Surrogate-model predictions for materials that may not exist.

interface of indium arsenide with AlSb₀.₃₁₂₅As₀.₆₈₇₅ (substrate: InAs(001)) by ML-HSE06 + SOC (remark: this method failed a lab check) -> barrier height for electrons going from InAs to AlAs₀.₆₈₇₅Sb₀.₃₁₂₅ 0.95 eV
Al2 Ca3 P4(211) surface (Pnnm, no. 58), from the bulk band edges by ML-hybrid DFT (HSE06) -> ionization energy 4.31 eV